Machine-learning estimates, not calculations

1. film of cubic SrHg(111) on hexagonal Pd₂Si(0001): surrogate r2SCAN+rVV10 work of separation 1.96 J/m²
2. film of orthorhombic SrRuO₃(010) on CsCl-type ThTe(100): surrogate r2SCAN+rVV10 work of separation 6.38 J/m²
3. film of orthorhombic TiGe₂(010) on rhombohedral PtTe(0001): surrogate r2SCAN+rVV10 work of separation 0.87 J/m²
4. film of cubic MgSe(100) on orthorhombic InSbS₃(001): surrogate r2SCAN+rVV10 work of separation 0.35 J/m²
5. film of hexagonal Cr₂AlC(0001) on hexagonal K₃As(101̄0): surrogate r2SCAN+rVV10 (remark: this method failed a lab check: work of separation) work of separation 0.92 J/m²
6. film of orthorhombic NbB(001) on fcc Au(111): surrogate r2SCAN+rVV10 work of separation 2.99 J/m²
7. film of AlB2-type YSi₂(101̄0) on rhombohedral AlF₃(112̄0): surrogate r2SCAN+rVV10 (remark: this method failed a lab check: work of separation) work of separation 0.48 J/m²
8. P-6m2 InSe(0001) on P-3m1 Li2CeN2(0001): surrogate r2SCAN+rVV10 work of separation 0.39 J/m²